Surrogate-model predictions

- RhTe on InAlP2(001): ML-r2SCAN with HSE06 band edges (remark: this method failed a lab check) Schottky barrier height for electrons 1.25 eV
- ZrGe–InGaP2(001) interface: ML-r2SCAN with HSE06 band edges (remark: this method failed a lab check) Schottky barrier height for electrons 0.76 eV
- NbNi3–SiGe(110) interface: ML-r2SCAN with HSE06 band edges (remark: this method failed a lab check) Schottky barrier height for electrons 0.64 eV
- ZrW2 on 3C-SiC(110): ML-r2SCAN with HSE06 band edges (remark: this method failed a lab check) Schottky barrier height for electrons 0.49 eV